Rough figures, taken from calculations and perturbed at random

AlAs, +2 state of Ta_i, zinc-blende, unpaired electrons: 3; approximate r2SCAN (remark: If the spin changes on the way, to 1 unpaired electrons, the barrier in r2SCAN could be as low as 2.27 eV; If the spin changes on the way, to 1 unpaired electrons, the barrier in HSE06 could be as low as 2.34 eV); migration barrier (in all three dimensions): 2.5 eV
Si [Fd-3m], Hf_i^0, diamond-cubic, unpaired electrons: 2; approximate r2SCAN (remark: If the spin changes on the way, to 0 unpaired electrons, the barrier in HSE06 could be as low as 2.17 eV); diffusion barrier (in all three dimensions): 2.31 eV